Estimated by a model fitted to DFT

ML-estimated HSE06 predicts that a vacant N site directly beside substitutional In on the Ga site in wurtzite GaN has a binding energy evaluated at the conduction band's bottom of 0.75 eV. ML-estimated HSE06 predicts that a nearest-neighbor pair of Hf in place of one Al atom and Fe replacing an Al atom in α-Al2O3 (space group R-3c) has a binding energy (attraction positive) for Fe_Al(-2) + Hf_Al(-1) → Fe_Al–Hf_Al(-3) of 0.83 eV.